Surrogate-model predictions

[ML-predicted HSE06] rock-salt MgO, Na on Mg's site next to Sn on Mg's site (remark: shallow levels aren't counted): ε(+1/-1) measured down from the conduction band edge = 1.6 eV